# Properties predicted by machine learning for materials that may not exist

When the (130) surface of CdGa4S7 in C2 (from the bulk band edges) is calculated with ML-HSE06, the ionisation energy is 7.19 eV.

We ran ML-r2SCAN+rVV10 on Ge3SeS2 (10-2) in P2_1/m (from the bulk band edges) and found that its ionisation energy is 4.81 eV.

When the (010) surface of SrMg2O3 in C2/c (from the bulk band edges) is calculated with ML-r²SCAN, the ionisation energy is 4.36 eV.

We ran ML-HSE06 on the (100) surface of PbV2O7 in P21 (from the bulk band edges) and found that its ionisation energy is 9.64 eV.

We ran ML-r2SCAN+rVV10 on SrSnSe2 (010) in C2/m (from the bulk band edges) and found that its ionisation energy is 3.92 eV.

We ran ML-HSE06 on the (103) surface of NaCoPdO4 in Imma (from the bulk band edges) and found that its ionisation energy is 6.28 eV.

We ran ML-r²SCAN on ScGa3S6 (0001) in R3 (from the bulk band edges) and found that its ionisation energy is 6.98 eV.

When the (112) surface of Cs2PbZnO4 in I-4 (from the bulk band edges) is calculated with ML-HSE06, the ionisation energy is 5.71 eV.

When Mg3ZnHg8S12 (100) in Pbcn (from the bulk band edges) is calculated with ML-r2SCAN+rVV10, the ionisation energy is 6.12 eV.

When the (001) surface of Mn2O3 in Ibca (from the bulk band edges) is calculated with ML-HSE06, the ionisation energy is 6.60 eV.

We ran ML-HSE06 on the (011) surface of LuMoO2(AsO4) in P2_1/c (from the bulk band edges) and found that its ionisation energy is 7.89 eV.

We ran ML-r2SCAN+U on AlCoSeO6 (2-1-12) in P-31c (from the bulk band edges) and found that its ionisation energy is 8.15 eV.

When the (121) surface of PbCrO(BiO3) in Pnma (from the bulk band edges) is calculated with ML-r2SCAN+U, the ionisation energy is 5.13 eV.

When LaPSe (100) in Pnma (from the bulk band edges) is calculated with ML-HSE06, the ionisation energy is 3.85 eV.

When MgZn3Te4 (210) in P-43m (from the bulk band edges) is calculated with ML-r2SCAN+rVV10, the ionisation energy is 5.66 eV.

When LiRhSnO4 (110) in Imma (from the bulk band edges) is calculated with ML-HSE06, the ionisation energy is 6.03 eV.

We ran ML-r²SCAN on Li3Mg5PbBi3 (0001) in R3m (from the bulk band edges) and found that its ionisation energy is 3.45 eV.

When Ti7TcO16 (010) in C2/c (from the bulk band edges) is calculated with ML-r²SCAN, the ionisation energy is 6.49 eV.

We ran ML-r2SCAN+U on Ba3Mg2O8 (01-15) in R-3m (from the bulk band edges) and found that its ionisation energy is 4.86 eV.

When Sr3BP3 (012) in Pnma (from the bulk band edges) is calculated with ML-r2SCAN+rVV10, the ionisation energy is 3.40 eV.

We ran ML-HSE06 on Sb2Te3 (011) in P2_1/c (from the bulk band edges) and found that its ionisation energy is 4.93 eV.

When UTe7O24 (01-15) in R-3 (from the bulk band edges) is calculated with ML-HSE06, the ionisation energy is 9.46 eV.

We ran ML-r2SCAN+rVV10 on the (10-12) surface of Na3Bi in P63/mmc (from the bulk band edges) and found that its ionisation energy is 3.05 eV.

We ran ML-HSE06 on the (001) surface of CeThP4H4O12 in P21 (from the bulk band edges) and found that its ionisation energy is 6.68 eV.

When K2Ge3As3 (10-1) in C2/m (from the bulk band edges) is calculated with ML-HSE06, the ionisation energy is 3.69 eV.

When MgFeCoO3 (122) in P-1 (from the bulk band edges) is calculated with ML-HSE06, the ionisation energy is 4.31 eV.

We ran ML-r²SCAN on AcTeF (11-22) in P6_3/mmc (from the bulk band edges) and found that its ionisation energy is 4.71 eV.

When Sc2Ti2O7 (010) in C2/m (from the bulk band edges) is calculated with ML-HSE06, the ionisation energy is 7.72 eV.

When the (010) surface of Pr2GeO4(CN2) in P-1 (from the bulk band edges) is calculated with ML-HSE06 (remark: 4f levels left out), the ionisation energy is 6.69 eV.

We ran ML-HSE06 on C18H6Mg3O12 (10-14) in R-3 (from the bulk band edges) and found that its ionisation energy is 7.41 eV.

We ran ML-HSE06 on LiNi2H3P4O14 (111) in Cc (from the bulk band edges) and found that its ionisation energy is 8.59 eV.

When rhombohedral perovskite LaCoO3 (10-11) (from the bulk band edges) is calculated with ML-r²SCAN, the ionisation energy is 4.36 eV.